Estimates for ideal, clean interfaces

Within surrogate r2SCAN+rVV10, Pmmn Cu3Al(001) on Fm-3m K2Te(111) (remark: this method failed a lab check: work of separation) is found to have a separation work of 0.5 J/m^2.